Estimates, from a fitted model

Table. ML-estimated heat of formation [eV atom⁻¹].
NdFeS3 -1.50
Na2CdO2 -1.45
VAgBF9 -2.55
HfO4Pb2 -2.24
Hg2TeO4 -0.81
Ga2Os -0.25
Sm2MgS4 -2.13
CaBe2F6 -3.80
Ag3As 0.03
Hf5Bi3 -0.41
LiNO2 -1.00
Cs5CeDy2Cl15 -2.45
Na4Cr3NO9 -1.96
Bi4MoIr4O16 -1.20
Zr11W -0.04
Pd4N (space group Pm-3m) 0.11